Estimates for ideal, clean interfaces

Q: What does ML-r²SCAN+rVV10 give for SiO2(101) [I-42d] grown on cubic K2SiF6(111)?
A: The work of separation W_sep is 0.25 J/m2.

Task: estimate the ML-r²SCAN+rVV10 result for monoclinic GdNbO4(010) grown on hexagonal CdSe(11-20).
Answer: work of separation W_sep 0.54 J/m2

Task: estimate the ML-r²SCAN+rVV10 result for cubic PdAs2(111) grown on tetragonal In(101).
Answer: work of separation W_sep 1.71 J/m2

Task: estimate the ML-r²SCAN+rVV10 result for F-43m CdSe(100) on P3121 BaZnO2(10-12).
Answer: work of separation W_sep 1.62 J/m2